{"compound": "cadmium(II) selenide", "space_group": "P6_3mc", "system": "fluorine at the selenium position", "method": "ML-hybrid DFT (HSE06)", "remark": "further charges may be stable", "(+/0) defect level above the top of the valence band [eV]": 1.58}
{"compound": "indium aluminum arsenide (InAl2As3)", "space_group": "Cc", "system": "indium monovacancy, growth conditions most conducive to defect formation", "method": "ML-r2SCAN with HSE06 band edges", "remark": "further charges may be stable", "formation energy (E_F = E_g/2) [eV]": 2.78}
{"compound": "thallium niobium fluoride (Tl2NbF6)", "space_group": "P-3m1", "method": "ML-DFT (r2SCAN)", "compression modulus [GPa]": 27.9}
{"compound": "cesium potassium magnesium fluoride (CsK5Mg6F18)", "space_group": "P4/mmm", "system": "absolute temperature 300 K", "method": "ML-r2SCAN+rVV10", "monoisotopic lattice thermal conductivity [W/mK]": 3.5}